Values estimated by a neural network (not simulated directly).

ML-r2SCAN+U run on Ca4FeTaO8 [Cmmm], (100) surface finished: ionization potential (IP) = 4.20 eV
ML-r2SCAN+rVV10 run on TiH22C18N6O13 [P-1] finished: enthalpy of formation = -0.57 eV per atom